Output of a DFT surrogate for materials that may not exist (not calculations).

With ML-r2SCAN, we obtain for trigonal Sb₄Te₂Pd₃Au₃Se₁₆ [P3̄m1, No. 164] an imaginary part of the dielectric constant due to interband transitions at 1.25 eV of 16.2.

Calculations on orthorhombic BiSn₅Au₄ [Immm, No. 71] with ML-r2SCAN yield an imaginary part of the dielectric constant due to interband transitions at 1.25 eV of 46.3.

Calculations on TmScInAs2C [Pnma] with ML-r2SCAN yield an imaginary part of the dielectric constant due to interband transitions at 1.25 eV of 13.9.

With ML-r2SCAN, we obtain for Cu4Tc4Pd3Pt4Rh [I-4m2] an imaginary part of the dielectric constant due to interband transitions at 1.25 eV of 61.

Calculations on tetragonal Al₂ZnNi [P4/mmm, No. 123] with ML-r2SCAN yield an imaginary part of the dielectric constant due to interband transitions at 1.25 eV of 41.8.

With ML-r2SCAN, we obtain for tetragonal SnCu₂LaAs [P4/nmm, No. 129] an imaginary part of the dielectric constant due to interband transitions at 1.25 eV of 20.7.

With ML-r2SCAN, we obtain for hexagonal Al₃IrMg₂ [P6₃/mmc, No. 194] an imaginary part of the dielectric constant due to interband transitions at 1.25 eV of 20.9.

Calculations on rhombohedral Pd₄MgSc₃ [R3̄m, No. 166] with ML-r2SCAN yield an imaginary part of the dielectric constant due to interband transitions at 1.25 eV of 7.2.

With ML-r2SCAN, we obtain for Ta9CuNi12Pd5 [Immm] an imaginary part of the dielectric constant due to interband transitions at 1.25 eV of 33.6.

With ML-r2SCAN, we obtain for tetragonal Rh₂HfB₂C [P4/mmm, No. 123] an imaginary part of the dielectric constant due to interband transitions at 1.25 eV of 23.8.

With ML-r2SCAN, we obtain for monoclinic AuLi₂GeSe₄ [Cm, No. 8] an imaginary part of the dielectric constant due to interband transitions at 1.25 eV of 2.93.

Calculations on tetragonal Mo₃Ta₄ [I4/mmm, No. 139] with ML-r2SCAN yield an imaginary part of the dielectric constant due to interband transitions at 1.25 eV of 24.2.

With ML-r²SCAN+rVV10, we obtain for monoclinic Sr₃Ge₂Te₉As₃S₈ [P2/m, No. 10] an imaginary part of the dielectric constant due to interband transitions at 1.25 eV of 4.94.

With ML-r2SCAN, we obtain for Ba3MgCu3 [Cmcm] an imaginary part of the dielectric constant due to interband transitions at 1.25 eV of 26.2.

Calculations on Mg2Pd2Cu [P4/mbm] with ML-r2SCAN yield an imaginary part of the dielectric constant due to interband transitions at 1.25 eV of 15.9.

Calculations on orthorhombic Ru₂Sn₄FeV₁₂Nb [Cmc2₁, No. 36] with ML-r2SCAN yield an imaginary part of the dielectric constant due to interband transitions at 1.25 eV of 42.7.